Estimates, from a fitted model

For each compound: ML-estimated highest phonon frequency [cm^-1]; ML-estimated formation enthalpy [eV per atom]
Ta₄MnSe₈ (space group P6₃/mmc, hexagonal) = 290 -0.92
P0.37As0.63Cl3 = 520 -0.76
Ge₄H₅N₃O₂ = 2300 -0.50
TiPtTl = 210 -0.49
InICl₃ = 330 -0.99
Nb₆Ba₃Ge₄O₂₆ = 990 -2.71
CaFe₀.₁Mg₀.₉O₄Si (space group Pnma, orthorhombic) = 960 -3.28
La3Sc2Ga3O12 = 740 -3.28
AsPbO₃ = 810 -1.38
NiY₂SrS₅ = 380 -1.95
GeCCl3F3 = 1100 -1.33
AlRbSe₂ = 410 -1.37
Sr2CuSi2O7 (space group P-421m) = 1000 -2.95
Ag₀.₂₆Li₀.₇₄Cl = 280 -1.72
MgGeAs2 = 310 -0.34
ScYbO₃ = 660 -3.84